Every entry in this file is a machine-learned estimate of what the listed functional would return, not a calculated or measured result. Some random noise has been added.

What does ML-r²SCAN give for the interfacial segregation energy of Mn at an interstitial site where Mo₃Si meets Si(111) (remark: an idealized interface)? -1.34 eV.
What does ML-r²SCAN give for the interface segregation energy (referenced to the dopant inside the semiconductor, negative if the best interface site attracts it) of Li at an interstitial site placed at the YSb-on-Si(100) interface (remark: an idealized interface)? -0.8 eV.
At the ML-r²SCAN level, the solute segregation energy (energy with the dopant at its preferred interface site less that with it in the semiconductor) for an extra Nb atom between lattice sites at the interface between TaSi₂ and Ge(111) (remark: an idealized interface) is about -3.25 eV.
In ML-r²SCAN, the bulk-to-interface segregation energy associated with an interstitial C atom located at the Ge(100)/LaSi₂ boundary (remark: an idealized interface) is -2.5 eV.
Property: best-site segregation energy (interface minus semiconductor interior); system: TiSi (FeB type) on Ge(111) with a single Ru interstitial at the interface (remark: an idealized interface); ML-r²SCAN value: -2.5 eV.
Result for the Mg_Si substitutional defect where CaGe meets SiGe(100) (remark: an idealized interface), ML-r²SCAN level, segregation energy (energy change on moving the dopant from inside the semiconductor to its most stable interface site): -1.3 eV.
The table lists the ML-r²SCAN dopant segregation energy (positive if the dopant prefers the semiconductor interior to every interface site) for the Ni interstitial at the buried interface of Hf₀.₉Si₀.₁O₁.₄₅N₀.₃₆-covered SiGe(100) (remark: an idealized interface; a learned potential made the glass) as -0.75 eV.
Density functional theory with ML-r²SCAN puts the bulk-to-interface segregation energy for La₀.₆Al₀.₄O₁.₅ on Ge(100) with the Mn_i defect at the interface (remark: an idealized interface; a learned potential made the glass) at -2.0 eV.
The ML-r²SCAN value of the minimum segregation energy (interface minus semiconductor interior, at the most favourable site) for the Sb (arsenic type)/Si(100) interface with one In atom in place of a host Si atom (remark: an idealized interface) is -1.32 eV.
The ML-r²SCAN minimum segregation energy (interface minus semiconductor interior, at the most favourable site) for Ru at an interstitial site placed at the NbB-on-Ge(111) interface (remark: an idealized interface) is -2.6 eV.
Using ML-r²SCAN, we find that the segregation energy (final minus initial energy as the dopant leaves the semiconductor interior for the best interface site) for the Ti_i defect at the interface that Si(100) forms with NbAl₃ (remark: an idealized interface) is -1.5 eV.
The interface segregation energy obtained with ML-r²SCAN for Sc₃Si₅ (AlB2 type with ordered vacancies) on SiGe(110) with the Ag_i defect at the interface (remark: an idealized interface) is -2.3 eV.
Q: What is the ML-r²SCAN interfacial segregation energy (energy at the preferred interface site, taking the semiconductor interior as zero) for a single F interstitial at the interface that Si(111) forms with TiAl₃ (remark: an idealized interface)? A: about -1.41 eV.
The segregation energy obtained with ML-r²SCAN for Ni at an interstitial site in the interfacial region of CaSi/Ge(110) (remark: an idealized interface) is about -1.1 eV.
What does ML-r²SCAN give for the dopant segregation energy (best interface site relative to the semiconductor interior, negative if the interface is preferred) of one Te atom in place of a host Si atom sitting between the Co film and the Si(100) surface (remark: an idealized interface)? about -1.4 eV.
Note on a substitutional Te atom at the plane of contact between Y₃Au₂ (relaxed from COD 2018283) and Si(100) (remark: an idealized interface): minimum segregation energy (interface minus semiconductor interior, at the most favourable site) with ML-r²SCAN is -3.0 eV.
For S at a site normally held by Si sitting between the HfGe film and the Si(100) surface (remark: an idealized interface), the best-site segregation energy expected from ML-r²SCAN is -2.67 eV.
